Properties predicted by machine learning for possibly hypothetical materials (not calculations):

KCu₄PbF₁₃ [#71] by ML-r²SCAN => total IR intensity 4223 km/mol
CsLuZnS3 [Cmcm] by ML-r²SCAN+rVV10 and HSE06 => total IR intensity 1591 km/mol
MgGe(AlO₃)₂ [#148] by ML-r²SCAN => total IR intensity 7085 km/mol
Cs₂UF₈ [#139] by ML-r²SCAN => total IR intensity 2580 km/mol
Rb₂Te₂O₇ [#15] by ML-r²SCAN => total IR intensity 5827 km/mol
LaYO₃ [#5] by ML-r²SCAN => total IR intensity 4496 km/mol
CuAuGeSe₃ [#43] by ML-r²SCAN+rVV10 and r²SCAN => total IR intensity 619 km/mol
MoO₂F₂ [#63] by ML-r²SCAN+rVV10 and r²SCAN => total IR intensity 3976 km/mol
Cs₃Bi₂V₃O₁₂ [#161] by ML-r²SCAN => total IR intensity 18349 km/mol
Cs₅LaSe₃S [#166] by ML-r²SCAN+rVV10 and r²SCAN => total IR intensity 1662 km/mol
SrRhAtO₆ [#149] by ML-r²SCAN => total IR intensity 5408 km/mol
Mg₂SiSnAs₂P₂ [#42] by ML-r²SCAN => total IR intensity 2931 km/mol
Mg₂Ni₃O₈ [#166] by ML-r²SCAN+U and HSE06 => total IR intensity 7529 km/mol
Sc₃Fe₂As₃P₆O₃₀ [#1] by ML-r²SCAN+U and HSE06 => total IR intensity 34182 km/mol
Cr9S2Br14Cl6 [P32] by ML-r²SCAN+U+rVV10 and HSE06 => total IR intensity 3384 km/mol
Y(SO4)(OH) [P21/c] by ML-r²SCAN => total IR intensity 5396 km/mol
Ru2Se3S [Pa-3] by ML-r²SCAN => total IR intensity 1771 km/mol
CaGaOP [#26] by ML-r²SCAN => total IR intensity 2640 km/mol
MgBeSnGeAs₄ [#12] by ML-r²SCAN => total IR intensity 1765 km/mol
Sr₃Y₆Zn₃Se₁₀O₅ [#2] by ML-r²SCAN => total IR intensity 11834 km/mol
BaSrSb₂O₆ [#146] by ML-r²SCAN => total IR intensity 9811 km/mol
CsYZnSe₃ [#63] by ML-r²SCAN+rVV10 and HSE06 => total IR intensity 1125 km/mol
Ba2Ho2ZrCr2O11 [I-42d] by ML-r²SCAN+U and HSE06 => total IR intensity 21021 km/mol
Ba₂NaSbO₆ [#87] by ML-r²SCAN => total IR intensity 5382 km/mol